# Values estimated by a neural network for real and hypothetical materials

Calculations on La₂WO₁₀Si₂ (C2/c) with ML-hybrid DFT (HSE06) yield a predicted band gap of 5.1 eV.
With ML-r2SCAN+rVV10 with HSE06 band edges, we obtain for the tetragonal BaWO₄(001)/tetragonal K₂HgO₂(001) heterojunction, coincidence cell 2 a valence offset (film less substrate) of -2.1 eV.
With ML-r2SCAN with HSE06's shift, we obtain for amorphous La₃₈.₁Si₁.₆O₆₀.₃ (remark: a learned potential made the glass; this method failed a lab check) a predicted Tauc gap of 4.9 eV.
With ML-r2SCAN+rVV10 with HSE06 band edges, we obtain for Os(0001)/SiO₂(110) (rutile structure) an electron barrier of 3.9 eV.
Calculations on a (0001)-oriented surface of USc₆O₁₂ (R-3) (from the bulk band edges) with ML-hybrid DFT (HSE06) yield an ionization potential of 7.6 eV.
With ML-DFT (r2SCAN), we obtain for Tc₄TiZr₃ (Pmmm) a predicted band gap of 0.0 eV.
Calculations on 1L-PdSe₂ contacted by Mg(10-10) with ML-r2SCAN+rVV10 with HSE06 band edges (remark: this method failed a lab check) yield an electron barrier of 0.8 eV.
With ML-r2SCAN+rVV10 with HSE06 band edges, we obtain for a hexagonal Sm(0001)/γ-Sr₂GeSe₄(100) stack, coincidence cell 2 (remark: this method failed a lab check; 4f levels left out) an electron barrier of 0.4 eV.